The following values are all machine-learning estimates of the named functional's results, rather than calculations or measurements. Some random noise has been added.

Going by ML-estimated HSE06, the neutral binding energy (referenced to the two isolated neutral defects, positive if pairing is favoured) for the first-neighbour pair formed by one Cu atom in place of a host Ge atom and an extra Ta atom between lattice sites in germanium should be about 2.14 eV.
Turning to the Bi_Si substitutional defect where amorphous Y2O3 meets Si(001) (remark: an idealized interface; a learned potential made the glass), the ML-estimated r2SCAN dopant segregation energy (positive if the dopant prefers the semiconductor interior to every interface site) amounts to about -0.48 eV.
If ML-estimated r2SCAN is used for substitutional Sb on the Si site at the Mo (bcc)/SiGe(110) interface (remark: an idealized interface), the resulting solute segregation energy (energy with the dopant at its preferred interface site less that with it in the semiconductor) is -1.42 eV.
Result for the As_Se substitutional defect paired with an interstitial Ta atom at nearest-neighbour distance in ZnSe (remark: all defects neutral), ML-estimated HSE06 level, pair binding energy: about 2.5 eV.
When the SiN2V complex in germanium is treated with ML-estimated HSE06, the total complex binding energy (summed formation energies of the neutral constituents minus that of the neutral cluster) is 3.1 eV.
The ML-estimated HSE06 prediction for the binding energy (energy released when two neutral defects form a neutral pair) of substitutional Co on the Si site and the vanadium interstitial in adjacent positions in the SiGe, ordered as zinc blende (the real alloy is random) lattice is 2.56 eV.
For the segregation energy per atom (most stable interface position minus a position inside the semiconductor) of Os on Si(110) with a single Te atom replacing Si at the interface (remark: an idealized interface), ML-estimated r2SCAN yields about -1.7 eV.
Within ML-estimated r2SCAN, the dopant segregation energy (best interface site relative to the semiconductor interior, negative if the interface is preferred) for substitutional Bi at the plane of contact between HfGe2 and Ge(001) (remark: an idealized interface) comes to about -1.36 eV.
The segregation energy (final minus initial energy as the dopant leaves the semiconductor interior for the best interface site) that ML-estimated r2SCAN assigns to an interface between Os and Si(001) containing Be on the Si sublattice (remark: an idealized interface) is -2.6 eV.
The table lists the ML-estimated r2SCAN+rVV10 relaxed separation work for RuAl(110)/CrB-type TaB(111) with a sheet density of 1.4e15 Al atoms per cm² between film and substrate (remark: this method has passed no lab check, and failed one on pairs that react) as 3.8 J/m2.
Note that the ML-estimated HSE06 association energy (energy released on pairing, with all species neutral) for substitutional N on the Si site and Sc at a site normally held by Si on neighbouring sites in SiGe (F-43m) is 1.49 eV.
The ML-estimated r2SCAN+rVV10 number for the work of separation of the Au(001)/Al-ended Nb2AlC(0001) (211 MAX structure) boundary decorated with 7.0e14 atoms/cm² of Ti (remark: this method has passed no lab check, and failed one on pairs that react) is about 3.35 J/m².
Using ML-estimated r2SCAN+rVV10, we find that the relaxed work of adhesion for Co(0001) deposited over 9.8 atoms of H per square nanometre on molybdenum disilicide-type MoSi2(001) (remark: this method has passed no lab check, and failed one on pairs that react) is about 2.73 J/m².
With ML-estimated HSE06, the binding energy (energy released when two neutral defects form a neutral pair) for Zn at an interstitial site trapped at a vacancy on the Zr sublattice in ZrO2 (P21/c) is 8.8 eV.
